# Machine-learning estimates for real and hypothetical materials

With ML-r²SCAN+U and HSE06, we obtain for Al2WF9 (space group P-3m1) an optical permittivity ε_opt of 2.05.

With ML-r²SCAN, we obtain for monoclinic Rb2UTe3 (space group No. 12) an ε_elec from r2SCAN of 5.66.

Calculations on trigonal ordered Cd0.5Zn0.5O (space group No. 156) with ML-HSE yield an optical permittivity ε_opt of 4.47.

With ML-r²SCAN, we obtain for orthorhombic KLiHfS3 (space group No. 63) an ε_elec from r2SCAN of 5.26.

Calculations on orthorhombic KRb2As (space group No. 59) with ML-HSE yield an optical permittivity ε_opt of 5.64.

Calculations on orthorhombic TlAuUSe3 (space group No. 63) with ML-r²SCAN yield an ε_elec from r2SCAN of 9.4.

With ML-r²SCAN, we obtain for ramanite-(Rb) (RbB5O6(OH)4·2H2O) an ε_elec from r2SCAN of 2.17.

With ML-HSE, we obtain for Al7VO12 (space group R3) an optical permittivity ε_opt of 3.28.

With ML-r²SCAN and r²SCAN+rVV10, we obtain for monoclinic Sr7Hf7TeSe23 (space group No. 4) an optical permittivity ε_opt of 7.91.

Calculations on trigonal K3Ac(BO3)2 (space group No. 164) with ML-HSE06, on the structure from r²SCAN yield an ε∞ (HSE06) of 2.54.

With ML-PBEsol+U, we obtain for NiPtO3 (space group Pna21) an optical permittivity ε_opt of 10.1.

With ML-r²SCAN, we obtain for triclinic C12H14Cl4N2Pt (space group No. 2) an ε_elec from r2SCAN of 3.21.